Values estimated by a neural network for real and hypothetical materials (not first-principles results):

Crystal & Space group & Theory & Reflectance at a wavelength of 650 nm [%] \\
\hline
Y8Sc12Si5C10S5 & Cm & ML-r²SCAN & 38.4 \\
rhombohedral Pt3Sn2Ta2 & R-3m, #166 & ML-r²SCAN & 51.7 \\
monoclinic Ca11Ag9P7Rh3 & C2/m, #12 & ML-r²SCAN & 43.3 \\
TaRh6In5 & P2/m & ML-r²SCAN & 51.6 \\
Y3Mn2N6 & I4/mmm & ML-r²SCAN & 31.5 \\
TmPt & Pnma & ML-r²SCAN & 47.4 \\
La4MgZn3 & P4/mmm & ML-r²SCAN & 60.1 \\
Hf2Ru3Ge4 & Cmmm & ML-r²SCAN & 48.2 \\
Er4TaVIr5Pd11 & Pmmm & ML-r²SCAN & 58.1 \\
monoclinic Zr4SiTe5 & C2/m, #12 & ML-r2SCAN+rVV10 & 44.4 \\
Sc2SnBi4 & I4/mmm & ML-r2SCAN+rVV10 & 64.7 \\
MgSb2Zr & P4mm & ML-r²SCAN & 49.9 \\